Pt3Sn (111)/ZrO2 (111) (baddeleyite structure) stack; ML-r²SCAN+rVV10 with HSE06 band edges; electron barrier height 1.85 eV
Ce(001) on Nb2O5(111) (B-type pentoxide structure); ML-r²SCAN+rVV10 with HSE06 band edges; electron barrier height 0.26 eV
Mo(110) on Na2O(111) (antifluorite structure); ML-r²SCAN+rVV10 with HSE06 band edges; electron barrier height 2.41 eV
Ni (111)/BeO (10−10) (wurtzite structure) stack; ML-r²SCAN+rVV10 with HSE06 band edges; electron barrier height 5.39 eV